At the ML-r2SCAN meta-GGA level, neutral V_O in BiSc3O6 [Pca21] (O-rich) shows an E_form of 4.42 eV. At the ML-r2SCAN meta-GGA level, a neutral Ru vacancy in La4MgRu [F-43m] (Ru-rich) shows an E_form of 1.51 eV. At the ML-r2SCAN+U level, neutral V_Sb in calcium metaantimonate [P42/mnm] (Sb-rich) shows an E_form of 11.87 eV. At the ML-r2SCAN meta-GGA level, neutral V_Pd in SrPdAu4 [F-43m] (Pd-rich) shows an E_form of 0.41 eV.